Estimates, from a fitted model

For each compound: ML-estimated Debye characteristic temperature [K]; ML-estimated volume per atom [Å³ per atom]; ML-estimated bulk modulus K [GPa]
TmAl4Ni = 420 16.99 100
Na2HgI4 = 89 39.6 11.1
DyTi13 = 360 18.39 97
CrMo3Se8 = 260 19.93 47.5
Fe2S3 = 380 15.86 62
Mo5P0.86B2.14 = 500 12.16 285
KEuBi = 150 39.1 22.0
CaRu4As12 = 360 18.08 130